Rough figures, taken from calculations and perturbed at random

aluminum nitride, Li on the Al site paired with interstitial H
functional: approximate hybrid DFT (HSE06)
E_b ((Li_Al–H_i)⁻¹ formed from Li_Al⁻² + H_i⁺¹, energy cost of separating the pair): 2.85 eV

monoclinic HfO2 (P21/c), Sc on Hf's site next to interstitial Cu
functional: approximate hybrid DFT (HSE06)
E_b (Fermi energy at the conduction band edge, energy cost of separating the pair): -0.29 eV

gallium nitride, Be on the Ga site paired with a N vacancy
functional: approximate hybrid DFT (HSE06)
E_b (neutral defects, energy cost of separating the pair): 3.66 eV

InGaZnO4 (P2/m), Hf on In's site next to interstitial F, an ordered alloy
functional: approximate hybrid DFT (HSE06)
remark: the host may rearrange around Hf_In–F_i(+1); Hf_In–F_i can rearrange into a lower defect; F_i can rearrange into a lower defect
E_b ((Hf_In–F_i)⁺¹ formed from Hf_In⁺¹ + F_i⁰, energy cost of separating the pair): 0.84 eV

diamond cubic Si (Fd-3m), Bi on Si's site next to Sn on Si's site
functional: approximate hybrid DFT (HSE06)
E_b (neutral defects, energy cost of separating the pair): -0.13 eV

bixbyite indium oxide (Ia-3, no. 206), Zr on the In site paired with an O vacancy
functional: approximate hybrid DFT (HSE06)
E_b (neutral defects, energy cost of separating the pair): -0.59 eV

2H-molybdenum disulfide (P63/mmc, no. 194), Se on the S site paired with Ti on the Mo site
functional: approximate hybrid DFT (HSE06)
E_b (neutral defects, energy cost of separating the pair): -0.3 eV

tetragonal germanium dioxide, Ga on the Ge site paired with Ga on the Ge site
functional: approximate hybrid DFT (HSE06)
E_b (neutral defects, energy cost of separating the pair): 0.34 eV

zinc-blende CdTe (F-43m), Ga on Cd's site next to Na on Cd's site
functional: approximate hybrid DFT (HSE06)
E_b (neutral defects, energy cost of separating the pair): 1.94 eV

monoclinic zirconia (P21/c, no. 14), Nb on the Zr site paired with Sr on the Zr site
functional: approximate hybrid DFT (HSE06)
remark: the host may rearrange around Sr_Zr(0)
E_b (neutral defects, energy cost of separating the pair): 2.27 eV

gallium phosphide, Cd on the Ga site paired with interstitial H
functional: approximate hybrid DFT (HSE06)
E_b ((Cd_Ga–H_i)⁻² formed from Cd_Ga⁻¹ + H_i⁻¹, energy cost of separating the pair): -0.27 eV

hafnium silicate (I41/amd, no. 141), B on the Si site paired with an O vacancy
functional: approximate hybrid DFT (HSE06)
remark: B_Si–v_O(-4) has rearranged away from the named sites; some electrons of B_Si–v_O(-4) may be the host's own; B_Si–v_O(-4) may not be converged; some electrons of v_O(-3) may be the host's own
E_b ((B_Si–V_O)⁻⁴ formed from B_Si⁻¹ + V_O⁻³, energy cost of separating the pair): -1.5 eV

indium phosphide, Si on the In site paired with an In vacancy
functional: approximate hybrid DFT (HSE06)
remark: Si_In–v_In can rearrange into a lower defect; v_In can rearrange into a lower defect
E_b ((Si_In–V_In)⁻¹ formed from Si_In⁺¹ + V_In⁻², energy cost of separating the pair): 0.71 eV

magnesium oxide, Al on the Mg site paired with an O vacancy
functional: approximate hybrid DFT (HSE06)
E_b ((Al_Mg–V_O)⁺¹ formed from Al_Mg⁺¹ + V_O⁰, energy cost of separating the pair): -0.31 eV

alpha-quartz silica, C on the O site paired with Zr on the Si site
functional: approximate hybrid DFT (HSE06)
remark: C_O–Zr_Si(-2) has rearranged away from the named sites
E_b ((C_O–Zr_Si)⁻² formed from C_O⁻² + Zr_Si⁰, energy cost of separating the pair): 1.06 eV

HZO (Pc, no. 7), N on the O site paired with an O vacancy, an ordered alloy
functional: approximate hybrid DFT (HSE06)
remark: N_O–v_O(+5) may not be converged; a level of N_O–v_O may be missing
E_b ((N_O–V_O)⁺⁵ formed from N_O⁺³ + V_O⁺², energy cost of separating the pair): -0.34 eV

zinc blende boron nitride, Be on the B site paired with a B vacancy
functional: approximate hybrid DFT (HSE06)
remark: Be_B–v_B can rearrange into a lower defect
E_b (neutral defects, energy cost of separating the pair): 1.17 eV

β-Si3N4 (P63/m), Al on Si's site next to a vacancy of N
functional: approximate hybrid DFT (HSE06)
E_b ((Al_Si–V_N)⁺² formed from Al_Si⁻¹ + V_N⁺³, energy cost of separating the pair): 2.06 eV

gallium arsenide, N on the As site paired with interstitial Li
functional: approximate hybrid DFT (HSE06)
E_b (neutral defects, energy cost of separating the pair): -0.06 eV